Rough figures, taken from calculations and perturbed at random

* HfZrO4 [Pc], nitrogen on the oxygen site paired with yttrium replacing a hafnium atom, an ordered alloy: approximate HSE06 (remark: the host may rearrange around N_O–Y_Hf(+6); N_O–Y_Hf(+6) may not be converged; the host may rearrange around N_O–Y_Hf(+4); N_O–Y_Hf(+4) may not be converged) ε(+6/+4) − E_V 1.07 eV